To the reader: each result here is what a machine-learned model estimates the named functional would give, not a calculation or measurement. Some random noise has been added.

[surrogate HSE06] The pair binding energy (energy released on pairing) for neutral pair from neutral constituents for Sb on S's site next to interstitial Mn in 2H-MoS2 (P63/mmc) is about 0.6 eV.
Surrogate r²SCAN+rVV10 relaxed work of separation for an overlayer of Os(0001) on caesium chloride-type RuSi(110) with fluorine at 0.15 monolayer coverage at the buried interface (remark: this method has passed no lab check, and failed one on pairs that react): 2.9 J m-2.
Evaluating the stepwise interstitial binding energy for one platinum atom in an interstitial position trapped by a vacancy whose nearest neighbours include three Al in diamond-cubic Ge (Fd-3m) (remark: all defects neutral) with surrogate HSE06 gives 4.0 eV.
Turning to As on Zn's site next to interstitial Au in wurtzite ZnO (P63mc), the surrogate HSE06 binding energy Eb for neutral defects (energy cost of separating the pair) amounts to 1.61 eV.
Using surrogate HSE06, we find that the pairing energy (energy released on pairing) for neutral defects for Ta$_\text{In}$-Sc$_\text{i}$ in CuAu-type GaInAs$_{2}$ (an ordered alloy) is 0.0 eV.
For a Zr–P defect pair (Zr_{i}–P_{N}) in h-boron nitride (P63/mmc), the surrogate HSE06 pairing energy (neutral pair from neutral constituents, isolated defects minus complex) is 1.4 eV.
Next is In_Ge–Sc_Ge in zinc-blende SiGe (F-43m, ordered alloy structure), where surrogate HSE06 puts the binding energy of the complex for neutral defects (positive means attraction) at 0.6 eV.
The surrogate HSE06 binding energy (positive if they attract) (between neutral defects) for a N substitutional next to an Y substitutional in diamond cubic Si (Fd-3m, cubic) is 3.0 eV.
This section concerns the (Bi<sub>O</sub>–Ca<sub>Sn</sub>) defect complex in cassiterite (SnO<sub>2</sub>), whose binding energy (positive if they attract) (between neutral defects) in surrogate HSE06 is 4.19 eV.
For a vacancy with two Al on neighbouring lattice sites in germanium (Ge) (remark: all defects neutral), we find the surrogate HSE06 total cluster binding energy to be about 1.1 eV.
Using surrogate r2SCAN, we find that the interfacial dopant segregation energy for aluminum on the Si sublattice at the buried interface of CaGe (CrB type)-covered Si(001) (remark: an idealized interface) is about -0.9 eV.
[surrogate r²SCAN+rVV10] The relaxed separation work (lower of the values for leaving the impurity on the film or on the substrate) for the interface between Cr(110) and rhombohedral oxyfluoride-type YOF(0001) containing an amount of fluorine equivalent to 0.81 ML (remark: this method failed a lab check: a work of adhesion's change between two substrates) is 0.4 J m-2.
Surrogate HSE06 predicts the binding energy (positive if they attract) (between neutral defects) for the Cr_Ti–Naᵢ complex in rutile (titanium(IV) oxide) to be 2.51 eV.
Surrogate HSE06 puts the pair binding energy (positive if bound) for neutral defects for the P-Na pair (P_{O}–Na_{La}) in hexagonal La₂O₃ (P3̄m1) at 0.2 eV.
Density functional theory with surrogate HSE06 puts the binding energy Eb (neutral defects, energy released on pairing) for the tellurium-hafnium pair (Te_S–Hf_i) in 2H-WS2 (P63/mmc) at 0.38 eV.
